# Machine-learning estimates for real and hypothetical materials (not first-principles results)

Q: What does ML-r²SCAN+rVV10 give for the (0001) face of ordered NiW0.5Mo0.5O2Cl2 (P-6m2, #187)?
A: The E_surf is 0.14 J/m².

Q: What does ML-r2SCAN meta-GGA give for the (110) face of Y11Au4Al9 (Cmmm, #65)?
A: The E_surf is 1.27 J/m².

Task: estimate the ML-r²SCAN+U result for the (10-1) face of NaCu2ScF8 (C2/m, #12).
Answer: E_surf 0.43 J/m²

Task: estimate the ML-r2SCAN meta-GGA result for the (151) face of Sc3Ga3Ni7Pt6 (Cmmm, #65).
Answer: E_surf 1.86 J/m²

Task: estimate the ML-r2SCAN meta-GGA result for the (001) face of Li3AlBi2 (Ibam, #72).
Answer: E_surf 0.34 J/m²

Task: estimate the ML-r2SCAN meta-GGA result for the (1-11) face of Fe8BeB15 (P1, #1).
Answer: E_surf 2.15 J/m²

Task: estimate the ML-r2SCAN meta-GGA result for the (0001) face of CuZr2Sb3 (P6_3/mmc, #194).
Answer: E_surf 0.61 J/m²

Q: What does ML-r2SCAN meta-GGA give for the (10-2) face of PuTa3N6 (P2_1/m, #11)?
A: The E_surf is 1.27 J/m².

Task: estimate the ML-r²SCAN+rVV10 result for the (110) face of K2La4O7 (C2/c, #15).
Answer: E_surf 0.78 J/m²

Q: What does ML-r2SCAN meta-GGA give for the (210) surface of PtMgPd (Pnma)?
A: The E_surf is 1.42 J/m².

Task: estimate the ML-r2SCAN meta-GGA result for the (0001) surface of Hf3Ti (P63/mmc).
Answer: E_surf 2.01 J/m²

Task: estimate the ML-r2SCAN meta-GGA result for the (001) face of ordered Ca0.5Sr1.5Si (P2_1/m, #11).
Answer: E_surf 0.63 J/m²